Machine-learning estimates, not calculations

Within ML-r2SCAN+rVV10, hexagonal Ti₂InN(0001)/monoclinic Ta₂O₅(100) (remark: this method failed a lab check: work of separation) is found to have a work of separation of 3.14 J/m².

Within ML-r2SCAN+rVV10, tetragonal NbTe₄(100)/cubic Ag₂O(100) (remark: this method failed a lab check: work of separation) is found to have a work of separation of 1.35 J/m².